Estimated by a model fitted to DFT

Compound & Symmetry & Case & Method & Migration barrier [eV] \\
\hline
wurtzite GaN & - & iron–vacancy pair moving on the gallium sublattice, -2 charge state & ML-r2SCAN & 2.22 \\
zinc-blende GaP & - & $\mathrm{B_{i}}$ diffusion, +3 charge state & ML-predicted r2SCAN & 1.22 \\
rutile SnO$_{2}$ & - & manganese–vacancy pair moving on the tin sublattice, -3 charge state & ML-predicted r2SCAN & 2.78 \\
bixbyite In$_{2}$O$_{3}$ & - & $\mathrm{W_{i}}$ diffusion, +1 charge state & ML-r2SCAN & 1.62 \\
SiC & P63mc & Ti migration by the interstitial mechanism, 4H, charge +4 & ML-predicted r2SCAN & 2.59 \\
La2O3 & P-3m1 & Nb migration by the interstitial mechanism, hexagonal, charge +3 & estimated r2SCAN & 1.83 \\
GaAs & F-43m & Hf migration by the interstitial mechanism, zinc-blende, charge +1 & estimated r2SCAN & 1.78 \\
YF3 & Pnma & Br migration by the interstitial mechanism, orthorhombic, charge -1 & ML-estimated r2SCAN & 0.77 \\